# Surrogate-model predictions (not calculations)

With ML-DFT-r2SCAN, we obtain for a (10-14) slab of Al2S3 (R32, no. 155) (from the bulk band edges) an ionization energy of 6.5 eV.
With ML-r²SCAN, quasi-harmonic to first order, we obtain for Cu2MnPt (Fm-3m, no. 225) a mean linear thermal expansion at 300 K by r2SCAN of 13 10⁻⁶/K.
With ML-DFT-r2SCAN, we obtain for YScCu2 (P4/mmm) a phonon-limited resistivity at 300 K of 22 μΩ cm.
Calculations on Al65Te30Se5 glass with ML-r²SCAN+rVV10 (remark: a learned potential made the glass) yield a density of 3.9 g/cm³.
Calculations on SmCo4Sn6 (P-421m) with ML-r²SCAN+rVV10 (remark: 4f levels left out) yield a predicted band gap of 0.0 eV.
With ML-DFT-r2SCAN, we obtain for a neutral At vacancy in Al3At24MgNb4Sr8 (Pm-3m, no. 221) (At-rich limit) a defect formation energy of 1.9 eV.
With ML-DFT-r2SCAN, we obtain for C6Nb4Sb3Y11Zn3 (C2/c, no. 15) a shear modulus of 55 GPa.
Calculations on CuGaY (P63/mmc, no. 194) with ML-PBEsol + spin-orbit coupling yield a phonon-limited resistivity at 300 K of 31 μΩ cm.
With an ML model of a dielectric-dependent hybrid + spin-orbit coupling, we obtain for Ba0.5Pb0.5HfO3/YIn0.5Lu0.5O3 on Ba0.5Pb0.5SnO3(001) (remark: this method failed a lab check) an electron barrier from the first layer into the second of 1.2 eV.
With ML-r²SCAN+rVV10, we obtain for Si0.96Y0.04O0.268N1.141 glass (remark: a learned potential made the glass) a formation energy of -1.4 eV/atom.
With ML-DFT-r2SCAN, we obtain for Fe3Sn (P63/mmc, no. 194) a mean linear thermal expansion at 300 K of 15 ppm/K.
Calculations on Sr5Bi2O2 (P4/mmm) with ML-r²SCAN+rVV10 yield a hole mass of 0.31 m_e.
Calculations on AlBa6Cu9 (P3121, no. 152) with ML-DFT-r2SCAN yield a phonon-limited resistivity at 300 K of 75 μΩ cm.
With ML-DFT-r2SCAN, we obtain for a neutral Ir vacancy in IrMg2O4 (I4/mmm, no. 139) (Ir-rich limit) a defect formation energy of 1.6 eV.
Calculations on the interface between amorphous Dy0.9Zn0.1O1.45 and SiGe with ML-r²SCAN with hybrid band edges (remark: a learned potential made the glass; this method failed a lab check; 4f levels left out) yield an electron barrier of 1.7 eV.
Calculations on CuIrO4Zn (P4/nmm, no. 129) with ML-DFT-r2SCAN yield a predicted band gap of 0.0 eV.
Calculations on Ge20Si21Se59 glass with an ML model of a learned potential yield a density of 3.7 g/cm³.
Calculations on ML SnSe2 in contact with Sb(01-12) with ML-r²SCAN+rVV10 yield a unrelaxed work of separation of 0.4 J/m².
With ML-r²SCAN+rVV10, we obtain for Ru(0001) deposited on VSi2(11−21) (remark: this method failed a lab check) a work of separation of 4.8 J/m².
Calculations on Li2MoS4Zn (Pmn21, no. 31) with ML-DFT-r2SCAN yield an electronic permittivity of 6.2.
Calculations on AlGaAs2(001) with a ScGe overlayer with ML-DFT-r2SCAN yield an interface energy of -0.2 J/m².
With ML-DFT-r2SCAN, we obtain for Ge(111) with a PdCu3 overlayer an interface energy of 0.4 J/m².
With ML-r²SCAN, quasi-harmonic to first order, we obtain for ScTaCu3Co (P213) a mean linear thermal expansion at 300 K by r2SCAN of 11 10⁻⁶/K.
Calculations on Bi(0001) deposited on BeO(10−10) with ML-r²SCAN+rVV10 with HSE06 band edges yield an electron barrier of 5.3 eV.
Calculations on LaTh2Ru3 (Pmmn) with ML-DFT-r2SCAN yield a phonon-limited resistivity at 300 K of 35 μΩ cm.
Calculations on a (100) slab of PSb2Sc5 (Pnma, no. 62) with ML-DFT-r2SCAN yield a surface energy of 1.2 J/m2.
Calculations on Se-site P in AlBCu2Se4 (I-4, no. 82) with ML-DD-RSH-CAM (remark: further charges may be stable) yield a transition level above valence band (0/-1) of 1.0 eV.
With ML-r²SCAN with HSE06 band edges, we obtain for Bi-site Sn in Bi4O11Ta2 (P-1, no. 2) (in the growth limit that most favours this defect) (remark: further charges may be stable) a formation energy with Fermi level in mid gap of 1.2 eV.
With ML-DFT-r2SCAN, we obtain for a neutral Au vacancy in Au6CaLa2 (P6/mmm, no. 191) (Au-rich limit) a defect formation energy of 1.1 eV.
Calculations on PdRh2Y5 (I4/mcm, no. 140) with ML-DFT-r2SCAN yield a bulk modulus of 74 GPa.
Calculations on the (11-20) surface of ScAl3N4 (P3m1) (from the bulk band edges) with ML-DFT-HSE06 yield an ionization energy of 5.7 eV.
Calculations on Ga2NiRh (Fm-3m, no. 225) with ML-DFT-r2SCAN yield a shear modulus of 33 GPa.